Estimated by a model fitted to DFT

- silicon, S substituting for Si beside an Ag atom occupying a Si site: ML-predicted HSE06 (remark: shallow levels aren't counted) transition level above valence band (+1/0) 0.41 eV
- zircon (ZrSiO4), Mg on Zr's site next to interstitial Si: ML-HSE06 binding energy (positive if they attract) (Mg_Zr(-1) + Si_i(+4) → Mg_Zr–Si_i(+3)) 3.39 eV